- NbRh<sub>3</sub>–BP (001) interface: ML-r²SCAN with HSE06 band edges (remark: this method failed a lab check) electron injection barrier 1.29 eV
- ZrGa<sub>2</sub>–Si (111) interface, with segregated S: ML-r²SCAN with HSE06 band edges (remark: this method failed a lab check) electron injection barrier 0.34 eV
- ZrPd3 on 6H-SiC(0001): ML-r²SCAN with HSE06 band edges (remark: this method failed a lab check) electron injection barrier 1.35 eV
- FeB<sub>4</sub>–Si (110) interface, with segregated C: ML-r²SCAN with HSE06 band edges (remark: this method failed a lab check) electron injection barrier 0.49 eV
- Pt<sub>2</sub>Ge–CdTe (110) interface: ML-r²SCAN with HSE06 band edges (remark: this method failed a lab check) electron injection barrier 0.27 eV
- V<sub>3</sub>Pd–InP (110) interface: ML-r²SCAN with HSE06 band edges (remark: this method failed a lab check) electron injection barrier 0.34 eV
- YRh<sub>2</sub>–Ga<sub>2</sub>AsSb (001) interface: ML-r²SCAN with HSE06 band edges (remark: this method failed a lab check) electron injection barrier -0.08 eV
- V<sub>3</sub>Ir–BeTe (110) interface: ML-r²SCAN with HSE06 band edges (remark: this method failed a lab check) electron injection barrier 1.68 eV
- BaSi<sub>6</sub>–Si (100) interface, with segregated In: ML-r²SCAN with HSE06 band edges (remark: this method failed a lab check) electron injection barrier 0.59 eV
- ZrPt<sub>3</sub>–BAs (001) interface: ML-r²SCAN with HSE06 band edges (remark: this method failed a lab check) electron injection barrier 1.31 eV
- PtGa<sub>2</sub>–β-Ga<sub>2</sub>O<sub>3</sub> (-201) interface: ML-r²SCAN with HSE06 band edges (remark: this method failed a lab check) electron injection barrier 0.55 eV
- ScGa–InGaAs<sub>2</sub> (001) interface: ML-r²SCAN with HSE06 band edges (remark: this method failed a lab check) electron injection barrier -0.27 eV
- LaPt<sub>5</sub>–ZnO (000-1) interface: ML-r²SCAN with HSE06 band edges (remark: this method failed a lab check) electron injection barrier 0.42 eV
- AuIn2 on α-Ga2O3(0001): ML-r²SCAN with HSE06 band edges (remark: this method failed a lab check) electron injection barrier 1.32 eV
- HfW<sub>2</sub>–AlN (000-1) interface: ML-r²SCAN with HSE06 band edges (remark: this method failed a lab check) electron injection barrier 1.15 eV
- Er2Pt on GaN(10-10): ML-r²SCAN with HSE06 band edges (remark: this method failed a lab check; 4f levels left out) electron injection barrier 0.87 eV